Learned estimates of DFT results for real and hypothetical materials (not first-principles results).

* amorphous Ir17Ge18As24Se41: ML-r2SCAN with HSE06's shift (remark: a learned potential made the glass; this method failed a lab check) estimated Tauc band gap 1.5 eV
* amorphous 60.4HfO2·29.7SiO2·5.5Y2O3·4.4La2O3: ML-r2SCAN with HSE06's shift (remark: a learned potential made the glass; this method failed a lab check) estimated Tauc band gap 5.8 eV
* amorphous 75HfO2·15Ta2O5·10Y2O3: ML-r2SCAN with HSE06's shift (remark: a learned potential made the glass; this method failed a lab check) estimated Tauc band gap 5.0 eV
* amorphous 33.8La2O3·41.7ZrO2·10.1Ta2O5·14.4SiO2: ML-r2SCAN with HSE06's shift (remark: a learned potential made the glass; this method failed a lab check) estimated Tauc band gap 5.2 eV
* amorphous Ge21Sb4Se49Te26: ML-r2SCAN with HSE06's shift (remark: a learned potential made the glass; this method failed a lab check) estimated Tauc band gap 1.2 eV
* amorphous In4Sb23Te64S9: ML-r2SCAN with HSE06's shift (remark: a learned potential made the glass; this method failed a lab check) estimated Tauc band gap 0.6 eV
* amorphous Ga13Ge43Te22Se22: ML-r2SCAN with HSE06's shift (remark: a learned potential made the glass; this method failed a lab check) estimated Tauc band gap 0.6 eV
* amorphous 76B2O3·24Nb2O5: ML-r2SCAN with HSE06's shift (remark: a learned potential made the glass; this method failed a lab check) estimated Tauc band gap 4.7 eV
* amorphous Au25Ga21Sb54: ML-r2SCAN with HSE06's shift (remark: a learned potential made the glass; this method failed a lab check) estimated Tauc band gap 0.7 eV
* amorphous 94.2SiO2·5.8Lu2O3: ML-r2SCAN with HSE06's shift (remark: a learned potential made the glass; this method failed a lab check) estimated Tauc band gap 6.9 eV
* amorphous Al0.73Hf0.27O1.09N0.363: ML-r2SCAN with HSE06's shift (remark: a learned potential made the glass; this method failed a lab check) estimated Tauc band gap 4.4 eV
* amorphous Sr0.54Zr0.32La0.14O0.652N0.492: ML-r2SCAN with HSE06's shift (remark: a learned potential made the glass; this method failed a lab check) estimated Tauc band gap 2.9 eV
* amorphous 52Al2O3·42.5HfO2·5.5Y2O3: ML-r2SCAN with HSE06's shift (remark: a learned potential made the glass; this method failed a lab check) estimated Tauc band gap 5.9 eV
* amorphous Si0.46Ba0.4Ca0.14O1.173N0.191: ML-r2SCAN with HSE06's shift (remark: a learned potential made the glass; this method failed a lab check) estimated Tauc band gap 4.6 eV
* amorphous 87.6HfO2·9.6B2O3·2.8Al2O3: ML-r2SCAN with HSE06's shift (remark: a learned potential made the glass; this method failed a lab check) estimated Tauc band gap 5.6 eV
* amorphous Si73Y20Mn7 oxide: ML-r2SCAN with HSE06's shift (remark: a learned potential made the glass; this method failed a lab check) estimated Tauc band gap 5.2 eV